Properties predicted by machine learning for real and hypothetical materials (not calculations).

| Compound | Space group | System | Theory | Remark | Result |
|---|---|---|---|---|---|
| tetragonal magnesium orthostannate(100) surface | #91 | from the bulk band edges | ML-DFT-HSE06 | - | IP 7.27 eV |
| glassy indium boron silicon oxide (B/(In+B+Si) = 0.34, Si/(In+B+Si) = 0.05) | - | - | ML-DFT-r2SCAN | a learned potential made the glass | static dielectric constant 11.7 |
| cubic LiRu$_{2}$W(110) surface | #225 | - | ML-RPBE | - | energy of adsorption of CO (GGA-RPBE) -2.21 eV |
| triclinic O$_{18}$PtSc$_{4}$Si$_{5}$ | #1 | - | ML-DFT-r2SCAN | - | modulus of rigidity 64 GPa |